Calculated results with some random noise added

## zinc sulfide (F-43m), diffusion of interstitial indium, zinc-blende, 3+ charge state
approximate DFT-HSE06 results
remark: In r2SCAN a form with the displaced host atom further from the guest, or the host further rearranged, lies up to 0.3 eV below the lowest compact form
energy barrier for three-dimensional migration: 1.54 eV

## germanium, diffusion of interstitial indium, 1+ charge state
approximate DFT-HSE06 results
energy barrier for three-dimensional migration: 1.38 eV